ML-HSE06 gives MgSr4Te5 (R-3m, No. 166) a predicted energy band gap of 2.32 eV.